| crystal | symmetry | case | theory | remark | result |
|---|---|---|---|---|---|
| Li2Y6N7 | R-3 | - | ML-DFT-LDA | - | shear modulus 97 GPa |
| amorphous Zr51La30Si19 oxide | - | - | ML-r2SCAN with HSE06's shift | a learned potential made the glass; this method failed a lab check | estimated Tauc gap 5.4 eV |
| TaSi₂ contact to AlGaN₂(0001̄) | - | - | ML-r2SCAN meta-GGA | - | interface energy 1.7 J/m² |
| amorphous Y62La38 oxide | - | - | ML-r2SCAN+rVV10 | a learned potential made the glass | formation energy -3.7 eV/atom |
| monoclinic Na₂ScSb₅S₁₀ | No. 11 | - | ML-r2SCAN+rVV10 | - | hole mass 0.9 m_e |
| CuZn(110) on TiO2(101) (anatase structure) | - | - | ML-r2SCAN+rVV10 with HSE06 band edges | - | electron barrier 0.2 eV |
| NaIrF6 | R-3 | (01-12) surface, from the bulk band edges | ML-r2SCAN meta-GGA | - | ionization potential 7.6 eV |
| rhombohedral Sb₆WS₁₂ | No. 148 | - | ML-r2SCAN+rVV10, quasi-harmonic to first order | - | mean linear thermal expansion at 300 K by r2SCAN 17 10⁻⁶/K |
| amorphous Al50Ta34Na11Ti5 oxide | - | - | ML-r2SCAN+rVV10 | a learned potential made the glass | Young's modulus 107 GPa |
| monoclinic KNpGeO₅ | No. 15 | Fe-for-Ge substitution | ML-r2SCAN with HSE06 band edges | further charges may be stable | transition level above valence band (0/-1) 1.7 eV |
| single-layer BiOI/Zr(0001) | - | - | ML-r2SCAN+rVV10 with HSE06 band edges | this method failed a lab check | electron barrier -0.7 eV |
| orthorhombic PbS₂ (lead disulfide) | No. 62 | (210)-oriented surface | ML-r2SCAN+rVV10 | - | ionization potential 5.0 eV |
| rhombohedral Ti₄VCN₄ | No. 160 | - | ML-r2SCAN meta-GGA | - | formation energy -1.7 eV/atom |
| hexagonal YbGaNi₂Os₂ | No. 194 | - | ML-r2SCAN meta-GGA | - | estimated band gap 0.0 eV |
| cubic FeNi₃(100) contact on cubic CaTe(100) | - | - | ML-r2SCAN+rVV10 with HSE06 band edges | this method failed a lab check | electron barrier 0.4 eV |
| Ag2CdO4 | I41/a | Cl on O's site | ML-r2SCAN with HSE06 band edges | further charges may be stable | transition level above valence band (+1/0) 1.9 eV |
| monoclinic Hf₂MnTe₃O₁₄ | No. 12 | - | ML-r2SCAN+rVV10 and HSE06 | - | electronic permittivity 4.0 |
| monoclinic Hf₃V₃In₂N₄ | No. 6 | - | ML-r2SCAN meta-GGA | - | estimated band gap 0.0 eV |
| tetragonal Mg₂Al₄Si₅O₁₈ | No. 123 | - | ML-r2SCAN meta-GGA | without LO-TO splitting | highest zone-center phonon 1198 cm-1 |
| fcc palladium | - | single aluminum impurity atom | ML-r2SCAN meta-GGA | - | heat of solution from its element -2.7 eV |
| orthorhombic Ba₃HfF₁₀ | No. 63 | Fe-for-Hf substitution | ML-DD-RSH-CAM | further charges may be stable | transition level above valence band (0/-1) 4.6 eV |
| amorphous SiO₂/HfO₂ gate stack with 3.6×10¹⁴ cations/cm² in its ZrO_x dipole layer | - | - | ML-r2SCAN meta-GGA | a learned potential made the glass; this method failed a lab check; the HfO2 is largely crystalline | threshold shift -0.09 V |
| Pt on N-terminated diamond(001) | - | - | ML-r2SCAN with HSE06 band edges | this method failed a lab check | electron barrier 3.2 eV |
| P43212 Y2Ge2O7(100) on P63/mmc MoSe2(0001) | - | - | ML-r2SCAN+rVV10 with HSE06 band edges | - | valence offset (film less substrate) -3.7 eV |